Surrogate-model predictions

1. HZO (HfZrO₄) (space group #7), substitutional Mg impurity at the Hf site adjacent to a substitutional Na impurity at the Hf site (Mg_{Hf}–Na_{Hf}), an ordered alloy: estimated HSE06 hybrid DFT Eb for (Mg_{Hf}-Na_{Hf})′′′ formed from Mg_{Hf}′′ + Na_{Hf}′ (positive means attraction) 0.45 eV
2. monoclinic zirconium dioxide, substitutional C impurity at the Zr site adjacent to a substitutional Sc impurity at the Zr site (C_{Zr}–Sc_{Zr}): surrogate HSE06 hybrid DFT (remark: shallow levels aren't counted) (3-/5-) level's depth below the conduction band minimum 0.24 eV
3. cassiterite (stannic oxide), substitutional Si impurity at the Sn site adjacent to a Li interstitial defect (Si_{Sn}–Liᵢ): ML-HSE06 hybrid DFT (remark: shallow levels aren't counted) (2+/+) level relative to the valence band maximum 0.16 eV
4. alpha-aluminum oxide (space group #167), Ni interstitial defect adjacent to a Ni interstitial defect (Niᵢ–Niᵢ): ML-estimated HSE06 hybrid DFT Eb for (Niᵢ-Niᵢ)′ formed from Niᵢ′ + Niᵢ× (positive means attraction) 0.9 eV
5. anatase TiO2 (space group I41/amd), Zn on Ti's site next to interstitial N: surrogate HSE06 hybrid DFT (remark: shallow levels aren't counted) (-/2-) level's depth below the conduction band minimum 1 eV
6. zinc blende gallium antimonide, substitutional Be impurity at the Ga site adjacent to a substitutional O impurity at the Sb site (Be_{Ga}–O_{Sb}): ML-HSE06 hybrid DFT Eb for neutral pair from neutral constituents (positive means attraction) 0.87 eV
7. wurtzite GaN (space group P63mc), Hf on Ga's site next to interstitial F: ML-predicted HSE06 hybrid DFT Eb for neutral pair from neutral constituents (positive means attraction) 3.55 eV
8. hafnia (HfO₂) (space group #29), substitutional I impurity at the O site adjacent to a substitutional Lu impurity at the Hf site (I_{O}–Lu_{Hf}): estimated HSE06 hybrid DFT Eb for neutral pair from neutral constituents (positive means attraction) 5.13 eV
9. scandia (Sc₂O₃) (space group #206), Mo hopping between interstitial positions, bixbyite, singly positive: surrogate HSE06 hybrid DFT migration barrier 2.06 eV
10. BN (space group F-43m), Fe on B's site next to Si on B's site: ML-predicted HSE06 hybrid DFT Eb for neutral pair from neutral constituents (positive means attraction) 2.76 eV
11. ZnSe (space group F-43m), Ti migration by the interstitial mechanism, zinc-blende, charge +2: ML-HSE06 hybrid DFT migration barrier 1.25 eV
12. cadmium telluride (CdTe) (space group #216), Ca hopping between interstitial positions, zinc-blende, doubly positive: ML-HSE06 hybrid DFT migration barrier 1.01 eV